Predictions of a model fitted to DFT for materials that may not exist (not calculations):

ML-DFT (r2SCAN) run on crystalline Ni3Ti/a-HfO2 interface, with 4.5 O/nm² at the interface (remark: a learned potential made the glass) finished: work per unit area to separate the interface without relaxation = 3.91 J/m²
ML-DFT (r2SCAN) run on La3Si/a-Al2O3 interface, with 7 O/nm² at the interface (remark: a learned potential made the glass) finished: work per unit area to separate the interface without relaxation = 2.80 J/m²
ML-DFT (r2SCAN) run on Al3Ru/a-HfO2 interface (remark: a learned potential made the glass) finished: work per unit area to separate the interface without relaxation = 2.07 J/m²
ML-DFT (r2SCAN) run on Zr3Cr/a-SiO2 interface (remark: a learned potential made the glass) finished: work per unit area to separate the interface without relaxation = 3.01 J/m²